Estimated by a model fitted to DFT

Crystal	Theory	Remark	Result
ZnSnP2(100) [I-42d] with a TbAs(100) [Fm-3m] overlayer	ML-estimated r2SCAN+rVV10	this method failed a lab check: work of separation	ideal work of separation (W_sep) 0.66 J/m2
AgInSe2(101) [I-42d] with a ThNi2(10-10) [P6/mmm] overlayer	ML-estimated r2SCAN+rVV10	this method failed a lab check: work of separation	ideal work of separation (W_sep) 2.15 J/m2
P63/mmc Ru(10-10) on P63mc CdS(10-10)	ML-estimated r2SCAN+rVV10	this method failed a lab check: work of separation	ideal work of separation (W_sep) 1.97 J/m2
TiRu(111) [Pm-3m] with a HfSi2(010) [Cmcm] overlayer	ML-estimated r2SCAN+rVV10	-	ideal work of separation (W_sep) 5.28 J/m2
CaCd2P2(10-11) [P-3m1] with a Co2MnGa(100) [Fm-3m] overlayer	ML-estimated r2SCAN+rVV10	this method failed a lab check: work of separation	ideal work of separation (W_sep) 2.11 J/m2
Pm-3m Pd3Sn(111) on Pnma LaBO3(011)	ML-estimated r2SCAN+rVV10	this method failed a lab check: work of separation	ideal work of separation (W_sep) 0.75 J/m2
CoAl2O4(110) [Fd-3m] with a SnO2(100) [P42/mnm] overlayer	ML-estimated r2SCAN+rVV10	-	ideal work of separation (W_sep) 2.32 J/m2
Im-3m Li(100) on P4/mmm FePt(101)	ML-estimated r2SCAN+rVV10	-	ideal work of separation (W_sep) 2.62 J/m2
Mo2C(010) [Pbcn] with a Zr2Ni(110) [I4/mcm] overlayer	ML-estimated r2SCAN+rVV10	-	ideal work of separation (W_sep) 4.71 J/m2
Ca2Si(001) [Pnma] with a HgIn(01-12) [R-3m] overlayer	ML-estimated r2SCAN+rVV10	this method failed a lab check: work of separation	ideal work of separation (W_sep) 1.42 J/m2
γ-LiAlO2-type LiAlO2(100)–Fe(110) interface	ML-estimated r2SCAN+rVV10	this method failed a lab check: a work of adhesion's change between two substrates	separation work 0.94 J/m2
LaCd(111) [Pm-3m] with a Rh2P(100) [Fm-3m] overlayer	ML-estimated r2SCAN+rVV10	-	ideal work of separation (W_sep) 4.24 J/m2
Mg(0001) on ZnTiO3(0001) (ilmenite structure)	ML-estimated r2SCAN+rVV10	this method failed a lab check: a work of adhesion's change between two substrates	separation work 1.37 J/m2
BN(110) [F-43m] with a PtAl(110) [P213] overlayer	ML-estimated r2SCAN+rVV10	this method failed a lab check: work of separation	ideal work of separation (W_sep) 1.56 J/m2
Al4C3(0001) [R-3m] with a Co2MnSn(111) [Fm-3m] overlayer	ML-estimated r2SCAN+rVV10	this method failed a lab check: work of separation	ideal work of separation (W_sep) 2.39 J/m2
SrO(100) [Fm-3m] with an As2Se3(010) [P21/c] overlayer	ML-estimated r2SCAN+rVV10	-	ideal work of separation (W_sep) 0.4 J/m2
LiPb(11-20) [R-3m] with a Co2Si(100) [Pnma] overlayer	ML-estimated r2SCAN+rVV10	-	ideal work of separation (W_sep) 2.19 J/m2
BN(0001) (layered boron nitride type)–Sr(001) interface	ML-estimated r2SCAN+rVV10	this method failed its lab check	separation work 0.26 J/m2
Li2CN2(101) [I4/mmm] with a Cr2AlC(0001) [P63/mmc] overlayer	ML-estimated r2SCAN+rVV10	this method failed a lab check: work of separation	ideal work of separation (W_sep) 0.77 J/m2
AlP(100) [F-43m] with a Cu3VSe4(110) [P-43m] overlayer	ML-estimated r2SCAN+rVV10	-	ideal work of separation (W_sep) 0.94 J/m2
ilmenite-type MgTiO3(10−14)–Ce(001) interface	ML-estimated r2SCAN+rVV10	this method failed a lab check: a work of adhesion's change between two substrates	separation work 1.69 J/m2
Ga2O3(10-11) [R-3c] with a Fe2O3(10-11) [R-3c] overlayer	ML-estimated r2SCAN+rVV10	-	ideal work of separation (W_sep) 2.74 J/m2
Co(10-10) [P63/mmc] with a VIr3(110) [Pm-3m] overlayer	ML-estimated r2SCAN+rVV10	-	ideal work of separation (W_sep) 4.29 J/m2
ScVO4(100) [I41/amd] with a Na2PtO2(001) [Immm] overlayer	ML-estimated r2SCAN+rVV10	-	ideal work of separation (W_sep) 0.71 J/m2